Machine-learning estimates, not calculations

Calculations on interstitial Sb diffusion in Y3Al5O12 (Ia-3d) (garnet, charge +5) with ML-estimated r2SCAN yield a migration enthalpy of 2.09 eV.
Calculations on As on the Ti site paired with a Ti vacancy in hcp Ti with surrogate r2SCAN yield a migration barrier of 1 eV.
With surrogate r2SCAN, we obtain for W_int carrying total charge +1 in Al2O3 (C2/m) (θ-phase) a hopping barrier for long-range diffusion of 0.86 eV.
Calculations on phosphorus migration by the interstitial mechanism in ZnTe (F-43m) (zinc-blende, charge +1) with estimated r2SCAN yield a migration barrier of 0.44 eV.
With ML-estimated r2SCAN, we obtain for the Zn_Zr–V_Zr complex carrying total charge -6 in monoclinic ZrO2 a migration barrier of 2.13 eV.
With ML-predicted r2SCAN, we obtain for interstitially diffusing Mn in charge state +4 in wurtzite GaN a rate-limiting migration barrier of 1.9 eV.
Calculations on the +4 state of interstitial Pd in La2O3 (hexagonal) with ML-r2SCAN yield a migration enthalpy of 1.88 eV.
With estimated r2SCAN, we obtain for Cr migration by the vacancy mechanism in TaN (P-6m2) (WC-type, on N's site, paired with a vacancy of N) an energy barrier for diffusion (excluding formation) of 4.7 eV.
Calculations on Ta atom at an interstitial site in charge state +4 in bixbyite In2O3 with ML-predicted r2SCAN yield a kinetic barrier to long-range diffusion of 1.69 eV.
With surrogate r2SCAN, we obtain for beryllium migration by the interstitial mechanism in CaF2 (Fm-3m) (fluorite-type, charge +2) a hopping barrier for long-range diffusion of 0.95 eV.
Calculations on mobile interstitial B in charge state -1 in GaSb (zinc-blende) with ML-predicted HSE06 yield a hopping barrier for long-range diffusion of 0.8 eV.
With surrogate r2SCAN, we obtain for interstitial Zr carrying total charge +4 in Si3N4 (β-phase) a kinetic barrier to long-range diffusion of 0.62 eV.